Machine-learning estimates, not calculations

{"compound": "cuprite Cu2O", "system": "Mg-on-Cu substitution and substitutional Si on the O site on neighbouring sites", "method": "ML-HSE06", "remark": "shallow levels aren't counted", "location of ε(+1/0) above the valence band edge [eV]": 1.6}